Neural-network predictions (not first-principles results).

an ML model of a learned potential run on amorphous Th37Sr32Si18Ta13 oxide finished: volumetric mass density = 5.20 g/cm3
an ML model of a learned potential run on amorphous Ge58Al30Ti8La4 oxide finished: volumetric mass density = 3.47 g/cm3
an ML model of a learned potential run on non-crystalline germanium aluminum scandium oxide (Ge0.53Al0.27Sc0.2O1.765) finished: volumetric mass density = 3.50 g/cm3
an ML model of a learned potential run on amorphous As14Si7Se54Te25 finished: volumetric mass density = 4.44 g/cm3
an ML model of a learned potential run on non-crystalline Ti-Ge-O (cation ratio Ti:Ge = 66:34) finished: volumetric mass density = 3.97 g/cm3
an ML model of a learned potential run on amorphous Ge11S8Te81 finished: volumetric mass density = 5.38 g/cm3
an ML model of a learned potential run on amorphous Si51Al40Mg9 oxide finished: volumetric mass density = 2.47 g/cm3
an ML model of a learned potential run on non-crystalline Se-Ge-S (35 at.% Ge and 5 at.% S, balance Se) finished: volumetric mass density = 4.04 g/cm3
an ML model of a learned potential run on non-crystalline Ge-Se-S-Ga (34 at.% Se, 18 at.% S and 5 at.% Ga, balance Ge) finished: volumetric mass density = 4.32 g/cm3
an ML model of a learned potential run on amorphous V24Te76 finished: volumetric mass density = 5.31 g/cm3
an ML model of a learned potential run on non-crystalline Sb-Se-Si-S (32 at.% Se, 13 at.% Si and 7 at.% S, balance Sb) finished: volumetric mass density = 4.73 g/cm3
an ML model of a learned potential run on non-crystalline AlGeNbON (18.8 at.% Al, 18.4 at.% Ge, 1.1 at.% Nb, 49.3 at.% O and 12.3 at.% N) finished: volumetric mass density = 3.55 g/cm3
an ML model of a learned potential run on non-crystalline TiSiON (21.5 at.% Ti, 13.2 at.% Si, 57.5 at.% O and 7.8 at.% N) finished: volumetric mass density = 3.44 g/cm3
an ML model of a learned potential run on amorphous Si57Ta22La17Mg4 oxide finished: volumetric mass density = 4.19 g/cm3
an ML model of a learned potential run on non-crystalline Si-Sc-Al-O (cation ratio Si:Sc:Al = 89:7:4) finished: volumetric mass density = 2.25 g/cm3
an ML model of a learned potential run on non-crystalline SrSiON (36.3 at.% Sr, 12.1 at.% Si, 34.1 at.% O and 17.6 at.% N) finished: volumetric mass density = 4.13 g/cm3
an ML model of a learned potential run on non-crystalline Te-Se-Sb-Si (39 at.% Se, 12 at.% Sb and 10 at.% Si, balance Te) finished: volumetric mass density = 4.81 g/cm3
an ML model of a learned potential run on non-crystalline silicon magnesium lanthanum yttrium oxide (Si0.4Mg0.31La0.23Y0.06O1.545) finished: volumetric mass density = 3.91 g/cm3
an ML model of a learned potential run on non-crystalline Si-Ta-O (cation ratio Si:Ta = 93:7) finished: volumetric mass density = 2.53 g/cm3
an ML model of a learned potential run on non-crystalline S-Si-Se (28 at.% Si and 15 at.% Se, balance S) finished: volumetric mass density = 1.98 g/cm3
an ML model of a learned potential run on amorphous Si77La23 oxide finished: volumetric mass density = 3.17 g/cm3
an ML model of a learned potential run on amorphous Ge36Si11As10S25Te18 finished: volumetric mass density = 4.00 g/cm3
an ML model of a learned potential run on amorphous As54Se31S15 finished: volumetric mass density = 3.99 g/cm3
an ML model of a learned potential run on non-crystalline SiTaMgON (16.7 at.% Si, 10.4 at.% Ta, 10 at.% Mg, 49.7 at.% O and 13.2 at.% N) finished: volumetric mass density = 4.45 g/cm3
an ML model of a learned potential run on non-crystalline aluminum strontium yttrium oxide (Al0.69Sr0.19Y0.12O1.405) finished: volumetric mass density = 3.52 g/cm3
an ML model of a learned potential run on amorphous Si66Mg25Sc9 oxynitride with 14% N finished: volumetric mass density = 2.65 g/cm3
an ML model of a learned potential run on non-crystalline Se-Ge-Te (9 at.% Ge and 9 at.% Te, balance Se) finished: volumetric mass density = 4.23 g/cm3
an ML model of a learned potential run on non-crystalline Ge-Se-S (34 at.% Se and 17 at.% S, balance Ge) finished: volumetric mass density = 4.29 g/cm3
an ML model of a learned potential run on non-crystalline Te-Ge-Si-As (24 at.% Ge, 13 at.% Si and 11 at.% As, balance Te) finished: volumetric mass density = 4.90 g/cm3
an ML model of a learned potential run on non-crystalline Ge-S-Se-Ga-As (20 at.% S, 16 at.% Se, 14 at.% Ga and 7 at.% As, balance Ge) finished: volumetric mass density = 4.40 g/cm3
an ML model of a learned potential run on non-crystalline S-As-Se-Si (29 at.% As, 25 at.% Se and 9 at.% Si, balance S) finished: volumetric mass density = 3.13 g/cm3
an ML model of a learned potential run on amorphous Si90Mg10 oxide finished: volumetric mass density = 2.23 g/cm3